Machine-learning estimates for materials that may not exist (not calculations).

Task: estimate the ML-r2SCAN+rVV10 result for Bi1 Cu1 Ge1 O6 (P2₁/m, no. 11).
Answer: E(lowest non-FM order) − E(FM) -21 meV per magnetic atom

Task: estimate the ML-DFT-r2SCAN result for In4 Sr3 Y1 (P4/mmm, no. 123).
Answer: interband contribution to ε_2 at 1 eV 20.4

Task: estimate the ML-DFT-r2SCAN result for Ge3 Ta2 Zr3 (Cmcm, no. 63).
Answer: DOS at E_F 0.473 per eV per atom

Q: What does ML-DFT-r2SCAN give for Ir5 Mn1 Ti4 (P4/mmm, no. 123)?
A: The volume dependence of the magnetic moment, ∂ln m/∂ln V is 0.71.